Output of a DFT surrogate (not first-principles results)

I-43d Sc4C3(100) on P21/m TiS3(001) by ML-r2SCAN+rVV10 with HSE06 band edges -> barrier height for holes going from Sc4C3 to TiS3 0.8 eV
PbHf0.75Ti0.25O3/Ba0.5Pb0.5TiO3 heterojunction, coherently strained to (001)-oriented KTaO3 by an ML model of a dielectric-dependent hybrid + spin-orbit coupling (remark: this method failed a lab check) -> barrier height for electrons going from PbHf0.75Ti0.25O3 to Ba0.5Pb0.5TiO3 -0.5 eV
Cr3 Nb2 Ru1 (#194) by ML-r²SCAN -> predicted energy gap 0.0 eV
P4/mcc NbTe4(100) on P21 HfZrO4(001) [ferroelectric hafnia (100)] by ML-r2SCAN+rVV10 (remark: this method failed a lab check) -> work of separation 0.4 J m⁻²
C3 Fe1 Mn2 Tb3 (#66) by ML-r²SCAN (remark: 4f levels left out) -> predicted energy gap 0.0 eV
Y3ScSi12N20 (Pnma), S on N's site, in the growth that favours it most by ML-r2SCAN with HSE06 band edges (remark: further charges may be stable) -> energy of defect formation with the Fermi level at the gap centre 1.9 eV
Xe(111) [Fm-3m] on BaO2(110) [I4/mmm], fit 2 by ML-r2SCAN+rVV10 (remark: this method failed a lab check) -> work of separation 0.2 J m⁻²
Ac5 Cl1 V4 (#79) by ML-r2SCAN+rVV10 -> bulk modulus 36 GPa
As1 O3 Y1 (#14) by ML-r2SCAN+rVV10 -> bulk modulus 98 GPa
Na4CdBr6 (R-3c) by ML-r2SCAN and r2SCAN+rVV10 -> high-frequency dielectric constant 3.1
amorphous silicon magnesium aluminum oxide (Mg/(Si+Mg+Al) = 0.37, Al/(Si+Mg+Al) = 0.12) by ML-r2SCAN+rVV10 (remark: a learned potential made the glass) -> formation energy relative to the pure elements -3.0 eV/atom
crystalline Ta3WN4/a-SiO2 stack by ML-r²SCAN (remark: a learned potential made the glass) -> unrelaxed W_ad 0.5 J m⁻²